Properties predicted by machine learning:

With ML-r2SCAN, we obtain for AlZrGd2Li2F15 (space group P-1, No. 2) (remark: without LO-TO splitting) a highest Γ-point phonon frequency of 683 1/cm. With ML-r2SCAN, we obtain for Y2Be2SiO7 (space group P-421m) (remark: without LO-TO splitting) a highest Γ-point phonon frequency of 1038 1/cm. Calculations on HfLi11As5 (space group Cm, No. 8) with ML-r2SCAN (remark: without LO-TO splitting) yield a highest Γ-point phonon frequency of 462 1/cm. With ML-PBEsol+U, we obtain for Ca6Ru2ON6 (space group R-3) (remark: without LO-TO splitting) a highest Γ-point phonon frequency of 714 1/cm. Calculations on Bi4As2S3 (space group Pnma, No. 62) with ML-r2SCAN+rVV10 (remark: without LO-TO splitting) yield a highest Γ-point phonon frequency of 275 1/cm. With ML-r2SCAN, we obtain for BaCaSn2F8 (space group C2/c) (remark: without LO-TO splitting) a highest Γ-point phonon frequency of 457 1/cm. Calculations on AgNaF2 (space group P63/mmc, No. 194) with ML-r2SCAN (remark: without LO-TO splitting) yield a highest Γ-point phonon frequency of 376 1/cm. Calculations on LaZrS3 (space group Pnma) with ML-r2SCAN (remark: without LO-TO splitting) yield a highest Γ-point phonon frequency of 348 1/cm. With ML-r2SCAN, we obtain for Ag2CeSrF8 (space group Pmmm, No. 47) (remark: without LO-TO splitting) a highest Γ-point phonon frequency of 429 1/cm. Calculations on Cs3BiBr6 (space group P42/m) with ML-r2SCAN+rVV10 (remark: without LO-TO splitting) yield a highest Γ-point phonon frequency of 163 1/cm. Calculations on CoMg6O8 (space group Fm-3m, No. 225) with ML-r2SCAN+U (remark: without LO-TO splitting) yield a highest Γ-point phonon frequency of 612 1/cm. Calculations on Li9At3Br4Cl2 (space group Fd-3m, No. 227) with ML-r2SCAN+rVV10 (remark: without LO-TO splitting) yield a highest Γ-point phonon frequency of 361 1/cm. Calculations on ordered Cd0.875Mg0.125ZrO3 (space group P1, No. 1) with ML-B3LYP (remark: without LO-TO splitting) yield a highest Γ-point phonon frequency of 725 1/cm. Calculations on MgY (space group Cmcm, No. 63) with ML-r2SCAN (remark: without LO-TO splitting) yield a highest Γ-point phonon frequency of 241 1/cm. Calculations on NiTi4MgSb4O20 (space group Pca21, No. 29) with ML-r2SCAN (remark: without LO-TO splitting) yield a highest Γ-point phonon frequency of 828 1/cm. With ML-r2SCAN+rVV10, we obtain for AuTlSe3 (space group C2/c, No. 15) (remark: without LO-TO splitting) a highest Γ-point phonon frequency of 237 1/cm.